Estimates from a network trained on simulations for real and hypothetical materials (not calculations):

[ML-r2SCAN] Sr2Sc6ZnGa3Co12(2-1-13) surface [P31m]: E_ads(S) from r2SCAN = -3.3 eV